Values estimated by a neural network for materials that may not exist.

We ran ML-r2SCAN+rVV10 with HSE06 band edges on a R-3m GeSb2Te4(0001)/Fm-3m TmN(100) stack (remark: 4f levels left out) and found that its conduction band step from TmN to GeSb2Te4 is -0.73 eV.

We ran ML-r2SCAN+rVV10 with HSE06 band edges on an I-42d CuInS2(110)/P2/c YTaO4(001) stack and found that its conduction band step from YTaO4 to CuInS2 is -1.34 eV.

We ran ML-r2SCAN+rVV10 with HSE06 band edges on I-42d CuInS2(101) on P-3m1 CaMg2As2(10-11) and found that its conduction band step from CaMg2As2 to CuInS2 is -1.28 eV.

We ran ML-r2SCAN+rVV10 with HSE06 band edges on a P-43m Cu3TaS4(110)/F-43m ThNiSn(110) stack, fit 2 and found that its conduction band step from ThNiSn to Cu3TaS4 is 1.10 eV.

When F-43m BeSe(100) on Fd-3m Ge(111) is calculated with ML-r2SCAN+rVV10 with HSE06 band edges, the conduction band step from Ge to BeSe is 0.99 eV.

When a P-4m2 Si3Ge(112) [diamond structure (110)]/R-3m SrZrN2(10-14) stack is calculated with ML-r2SCAN+rVV10 with HSE06 band edges, the conduction band step from SrZrN2 to Si3Ge is 0.63 eV.

We ran ML-r2SCAN+rVV10 with HSE06 band edges on R-3m KHoS2(10-14) on Fm-3m Rb2SnCl6(110) (remark: 4f levels left out) and found that its conduction band step from Rb2SnCl6 to KHoS2 is 2.35 eV.

We ran ML-r2SCAN+rVV10 with HSE06 band edges on a 4H SiC(10-10)/I-42d ZnCN2(110) stack and found that its conduction band step from ZnCN2 to SiC is -0.80 eV.

When P63/mmc BN(0001) on P2/c ScTaO4(010) is calculated with ML-r2SCAN+rVV10 with HSE06 band edges, the conduction band step from ScTaO4 to BN is 0.99 eV.

We ran ML-r2SCAN+rVV10 with HSE06 band edges on a P4/nmm LaSF(001)/Amm2 BaTiO3(100) stack and found that its conduction band step from BaTiO3 to LaSF is -0.97 eV.

When a Pbcn AlTaO4(010)/P4/nmm SrHBr(001) stack is calculated with ML-r2SCAN+rVV10 with HSE06 band edges, the conduction band step from SrHBr to AlTaO4 is -0.26 eV.

We ran ML-r2SCAN+rVV10 with HSE06 band edges on an Immm CsS(011)/Pnma GeSe(001) stack and found that its conduction band step from GeSe to CsS is 1.71 eV.